Crystal  Theory  Remark  Conduction band offset of In₀.₁₈₇₅Al₀.₈₁₂₅As₀.₁₂₅P₀.₈₇₅ with respect to Al₀.₃₁₂₅Ga₀.₆₈₇₅P [eV]
Al0.3125Ga0.6875P/In0.1875Al0.8125As0.125P0.875 on Ge(110)  ML-HSE06 + SOC  this method failed a lab check  -0.10